None of the values below was calculated or measured; each is a machine-learned estimate of what the named method would yield. Some random noise has been added.

Note on interstitial Ni at the buried interface of Ir2Si-covered Ge(001) (remark: an idealized interface): bulk-to-interface segregation energy with surrogate r2SCAN is about -1.99 eV.
Here the segregation energy (best interface site versus semiconductor bulk, negative values favour pile-up) for substitutional Ga on the Si site at the interface of VN (rock salt) on Si(110) (remark: an idealized interface) is given by surrogate r2SCAN as about -0.47 eV.
The pair binding energy (neutral charge states, negative if unbound) for La occupying one Si site next to a single Pd atom replacing Si in SiGe (F-43m), according to surrogate HSE06, is about 1.51 eV.
With exchange and correlation described by surrogate r2SCAN, the minimum segregation energy (interface minus semiconductor interior, at the most favourable site) for one Na atom in an interstitial position at the boundary between Si(110) and a film of Hf (hcp) (remark: an idealized interface) is -1.44 eV.
The surrogate HSE06 number for the binding energy (neutral pair relative to its separate neutral parts, positive if bound) of a pair of adjacent defects in GaSb (F-43m) comprising a single Zr interstitial and the Y_Ga substitutional defect is about 0.67 eV.
For a complex of a substitutional As atom and the Ba-on-Si substitution at nearest-neighbour separation in Si (remark: all defects neutral), the defect-pair binding energy expected from surrogate HSE06 is 1.8 eV.
The value we adopt for the surrogate r2SCAN bulk-to-interface segregation energy of the S_Si substitutional defect placed at the Mo2C (ζ-Fe2N type)-on-Si(110) interface (remark: an idealized interface) is about -2.74 eV.
The table lists the surrogate HSE06 binding energy (neutral pair relative to its separate neutral parts, positive if bound) for ZrSiO4 (I41/amd) containing the O_i defect and Se on the O sublattice as nearest neighbours as about 0.53 eV.
Within surrogate r2SCAN, the interfacial dopant segregation energy for an interstitial vanadium atom in the interfacial region of Ta2Si/Si(001) (remark: an idealized interface) comes to -2.49 eV.
With surrogate r2SCAN, the dopant segregation energy (best interface site relative to the semiconductor interior, negative if the interface is preferred) for an interstitial O atom at the interface of Ge(001) with an overlayer of Gd3Si5 (AlB2 type with ordered vacancies) (remark: an idealized interface) is -3.1 eV.
The surrogate r2SCAN number for the segregation energy per dopant atom of the Ti interstitial at the plane of contact between Zr5Si3 and Si(111) (remark: an idealized interface) is -2.24 eV.
Going by surrogate HSE06, the pair binding energy (neutral charge states, negative if unbound) for the nearest-neighbour pair of substitutional Nb on the Cu site and Sc occupying one Cu site in cuprite Cu2O should be 0.9 eV.
System: the H_C substitutional defect directly beside Ru on the Si sublattice in 4H-SiC; functional: surrogate HSE06; neutral-pair binding energy: 2.03 eV.
If surrogate r2SCAN is used for TiN(001) on FeSi-type CoSi(001) with 13.1 atoms/nm² of P trapped beneath the film (remark: not checked against measurements), the resulting relaxed work of adhesion is 0.9 J/m².
Method: surrogate r2SCAN; property: interfacial dopant segregation energy; structure: an extra Sc atom between lattice sites at the interface of Si(001) with an overlayer of Nb3Pt (remark: an idealized interface); value: -2.7 eV.
If you need the pair binding energy for the first-neighbour pair formed by the Pt_Ge substitutional defect and Bi occupying one Ge site in SiGe, ordered as zinc blende (the real alloy is random) (remark: all defects neutral), surrogate HSE06 gives 1.2 eV.
With the surrogate r2SCAN functional, the energy of segregation (dopant at the optimal interface site minus dopant in the semiconductor) for a substitutional Sn atom at the interface between ScRu (relaxed from COD 1523180) and Ge(001) (remark: an idealized interface) works out to -0.59 eV.
With surrogate HSE06, the binding energy (separated minus paired, all defects neutral) for an extra Cu atom between lattice sites in the first coordination shell of a single Au interstitial in bulk 2H-MoS2 is 0.6 eV.
